Surrogate-model predictions

Within ML-predicted r2SCAN, Cd_i migration in 3C-silicon carbide (2+ charge state) is found to have a migration barrier of 2.19 eV.